ML-r2SCAN+rVV10 with HSE06 band edges predicts that I-4 ZnIn2Se4(001) on P63/mmc Sc2O2S(0001) has a valence offset (film less substrate) of 0.62 eV.
ML-r2SCAN+rVV10 with HSE06 band edges gives As₂Te₃(100) [C2/m] on GaP(110) [F-43m], fit 2 a valence offset (film less substrate) of 0.28 eV.
ML-r2SCAN+rVV10 with HSE06 band edges predicts that CaF₂(110) [Fm-3m] on BaMgF₄(010) [Cmc2₁] has a valence offset (film less substrate) of 0.58 eV.
ML-r2SCAN+rVV10 with HSE06 band edges gives Si₂N₂O(100) [Cmc2₁] on LiO(11-20) [P6₃/mmc] a valence offset (film less substrate) of -0.12 eV.
ML-r2SCAN+rVV10 with HSE06 band edges gives Ba₂BiSbO₆(11-20) [R-3] on Zn₂SnO₄(100) [Imma] [spinel (110)], fit 2 a valence offset (film less substrate) of 1.04 eV.
ML-r2SCAN+rVV10 with HSE06 band edges predicts that SrTiO₃(100) [Pm-3m] on SrWO₄(001) [I4₁/a] has a valence offset (film less substrate) of 1.95 eV.
ML-r2SCAN+rVV10 with HSE06 band edges gives AgAlS₂(103) [I-42d] on Al₂O₃(01-12) [R-3c], fit 2 a valence offset (film less substrate) of 2.80 eV.
ML-r2SCAN+rVV10 with HSE06 band edges gives I-4 ZnIn2Te4(001) on P3121 BaZnO2(01-12) a valence offset (film less substrate) of 1.60 eV.
ML-r2SCAN+rVV10 with HSE06 band edges gives I41/a SrWO4(001) on F-43m AlP(100) a valence offset (film less substrate) of -3.88 eV.
ML-r2SCAN+rVV10 with HSE06 band edges gives I41/a SrMoO4(001) on Cm InGa3N4(010) [wurtzite (11-20)] a valence offset (film less substrate) of -2.37 eV.
ML-r2SCAN+rVV10 with HSE06 band edges gives Cmcm DyCl3(010) on Pm-3m BaSnO3(110) (remark: 4f levels left out) a valence offset (film less substrate) of -0.45 eV.
ML-r2SCAN+rVV10 with HSE06 band edges gives F-43m YPtSb(100) on I41/a SrMoO4(001) a valence offset (film less substrate) of 4.94 eV.
ML-r2SCAN+rVV10 with HSE06 band edges gives Pca21 Bi2MoO6(100) on Fm-3m BaS(100) a valence offset (film less substrate) of -1.24 eV.
ML-r2SCAN+rVV10 with HSE06 band edges gives InN(11-20) [P6₃mc] on Ge(111) [Fd-3m], fit 2 a valence offset (film less substrate) of -1.30 eV.
ML-r2SCAN+rVV10 with HSE06 band edges predicts that Sr₃GeO(010) [Pnma] on CaO₂(001) [I4/mmm] has a valence offset (film less substrate) of 4.09 eV.
ML-r2SCAN+rVV10 with HSE06 band edges gives SnO₂(101) [P4₂/mnm] on BiVO₄(001) [Pbcn] a valence offset (film less substrate) of -0.28 eV.
ML-r2SCAN+rVV10 with HSE06 band edges gives InI(001) [Cmcm] on InBO₃(10-11) [R-3c] a valence offset (film less substrate) of 3.31 eV.
ML-r2SCAN+rVV10 with HSE06 band edges predicts that CaS(100) [Fm-3m] on V₂O₅(001) [P2₁/m] has a valence offset (film less substrate) of 2.22 eV.
ML-r2SCAN+rVV10 with HSE06 band edges predicts that ZnGa₂Se₄(100) [I-4] on CuAlO₂(10-10) [P6₃/mmc] has a valence offset (film less substrate) of -0.83 eV.
ML-r2SCAN+rVV10 with HSE06 band edges gives P42/mnm MgSb2O6(001) on R-3m Ba3V2O8(01-15) a valence offset (film less substrate) of 0.45 eV.
ML-r2SCAN+rVV10 with HSE06 band edges gives P-3m1 SnS2(0001) on Cmcm AgCuS(110), fit 2 a valence offset (film less substrate) of -1.76 eV.
ML-r2SCAN+rVV10 with HSE06 band edges predicts that MgF₂(100) [P4₂/mnm] on LiRhO₂(10-14) [R-3m] has a valence offset (film less substrate) of -5.04 eV.
ML-r2SCAN+rVV10 with HSE06 band edges predicts that P-3m1 CaZn2As2(0001) on R3m MoS2(0001) has a valence offset (film less substrate) of 1.08 eV.
ML-r2SCAN+rVV10 with HSE06 band edges gives Fm-3m BaO(100) on F-43m CdS(100) a valence offset (film less substrate) of 0.19 eV.
ML-r2SCAN+rVV10 with HSE06 band edges gives Ca₃BiN(110) [Pm-3m] on CsPbBr₃(010) [Pnma] a valence offset (film less substrate) of 1.94 eV.
ML-r2SCAN+rVV10 with HSE06 band edges predicts that InGaO₃(11-20) [P6₃/mmc] on Si(100) [Fd-3m] has a valence offset (film less substrate) of -3.04 eV.
ML-r2SCAN+rVV10 with HSE06 band edges predicts that Fm-3m RbF(100) on Pnna BiNbO4(010) has a valence offset (film less substrate) of -2.11 eV.
ML-r2SCAN+rVV10 with HSE06 band edges gives LiI(100) [Fm-3m] on AgIn₅Se₈(001) [P-42m] a valence offset (film less substrate) of -0.22 eV.
ML-r2SCAN+rVV10 with HSE06 band edges gives AgTcO₄(001) [I4₁/a] on GeTe(11-20) [R3m] a valence offset (film less substrate) of -2.49 eV.
ML-r2SCAN+rVV10 with HSE06 band edges predicts that CdBr₂(0001) [P6₃mc] [4H polytype] on CaGa₄O₇(20-1) [C2/c] has a valence offset (film less substrate) of -0.86 eV.
ML-r2SCAN+rVV10 with HSE06 band edges predicts that GaPO₄(10-10) [P3₁21] on MoSe₂(0001) [P6₃/mmc] has a valence offset (film less substrate) of -4.99 eV.
ML-r2SCAN+rVV10 with HSE06 band edges gives Pnma GeS(100) on R-3m BaGeF6(01-12), fit 2 a valence offset (film less substrate) of 5.43 eV.